ML estimates for known or invented materials.

Formula  Symmetry  System  Method  Remark  Result
GdGeNbO6  P312  -  ML-DFT (r2SCAN)  -  conduction-band effective mass 1.00 m₀
Cs₂Th₂SnTe₆  C2/m  (001) face, from the bulk band edges  ML-hybrid DFT (HSE06)  -  valence band maximum below the vacuum level 3.11 eV
Na₂PtS₂  Pm3̄n  -  ML-DFT (r2SCAN)  -  conduction-band effective mass 0.57 m₀
Mg3WN4  P321  -  ML-r2SCAN+rVV10  -  shear elastic modulus 71 GPa
MgCa₃S₄  P4̄3m  -  ML-DFT (r2SCAN)  -  estimated band gap E_g 3.76 eV
BaRhAl₂  R3̄m  -  ML-DFT (r2SCAN)  -  bulk modulus K 61 GPa
Li3BiTe4  C2/m  (111) surface  ML-r2SCAN+rVV10  -  specific surface energy 0.34 J/m²
CrRhSnGa  P21/m  -  ML-DFT (r2SCAN)  -  bulk modulus K 112 GPa
Al₂Ti₂N₃  C2/m  (100) face  ML-DFT (r2SCAN)  -  specific surface energy 1.86 J/m²
Rb₂SrF₄  Pbam  (010) face  ML-DFT (r2SCAN)  -  specific surface energy 0.30 J/m²
non-crystalline scandium strontium aluminum hafnium oxynitride (Sr/(Sc+Sr+Al+Hf) = 0.2, Al/(Sc+Sr+Al+Hf) = 0.2, Hf/(Sc+Sr+Al+Hf) = 0.16, N/(N+O) = 0.12)  -  -  ML-r2SCAN+rVV10  a learned potential made the glass  energy of formation ΔE_f -3.31 eV per atom
amorphous Se15Si13Te57S15  -  -  ML-r2SCAN+D3  a learned potential made the glass  estimated E_gap (excl. tail states) 1.17 eV
Na₂B₂S₅  Pnma  (201) face  ML-DFT (r2SCAN)  -  specific surface energy 0.18 J/m²
Rb2LiFeO2  Pnnm  -  ML-r2SCAN+rVV10  -  conduction-band effective mass 1.36 m₀
Li₂MnF₅  C2/c  -  ML-hybrid DFT (HSE06)  -  estimated band gap E_g 4.11 eV
film of AuSn on AlN(101̄0)  -  -  ML-r2SCAN with HSE06 band edges  this method failed a lab check  E_c − E_F at the interface 2.72 eV